Properties predicted by machine learning (not simulated directly)

Crystal & Space group & Functional & Remark & Result \\
\hline
rhombohedral Be$_{2}$Al$_{3}$Ge & R$\bar{3}$m & ML-r2SCAN & - & optical absorption per unit volume of a small spherical particle in water between 700 and 1350 nm 1.5 μm²/μm³ \\
SrO2 & P2/c & ML-r²SCAN+U & - & bulk-to-shear modulus ratio 2.1 \\
triclinic UC10O2N2H10Cl4 & P-1 & ML-r²SCAN+rVV10 shifted to the HSE06 gap & - & zero-frequency electronic birefringence Δn(0) 0.27 \\
iron(110)/vanadium monoboride (111) (CrB type) & - & ML-r²SCAN+rVV10 & this method failed a lab check & Young contact angle θ$_{Y}$ 43 ° \\
tetragonal Co$_{8}$Ge$_{7}$ & I4/mmm & ML-r2SCAN & - & magnetisation μ$_{0M}$ 0.15 T \\
ScIn2Ag3Te6 & P-43m & ML-r²SCAN+rVV10 and r²SCAN & - & hole-polaron binding energy E$_{b}$ 11 meV \\
monoclinic Sb$_{3}$AsO$_{8}$ & P2$_{1}$/c & ML-r²SCAN+U & - & stiffness coefficient c$_{13}$ 29 GPa \\
SmZnTl & P63/mmc & ML-r2SCAN & - & daylight transmittance of a 10 nm film 30 % \\